crystal & space group & functional & remark & result \\
\hline
Gd$_2$VO$_5$ & Pnma, orthorhombic & ML-r²SCAN+U and HSE06 & - & static dielectric constant ε$_0$ 14 \\
Sr$_5$Zr$_3$F$_{22}$ & P2$_1$2$_1$2, orthorhombic & ML-r²SCAN and HSE06 & - & high-frequency dielectric constant 2.3 \\
Pb(111) coating on ilmenite-structured ZnTiO$_3$(10−14) & - & ML-r²SCAN+rVV10 with HSE06 band edges & - & E$_c$ − E$_F$ at the interface 0.9 eV \\
a-(Al$_2$O$_3$)$_{0.8}$(Nb$_2$O$_5$)$_{0.2}$ & - & ML-DFT-r2SCAN & a learned potential made the glass & zero-frequency dielectric constant 11 \\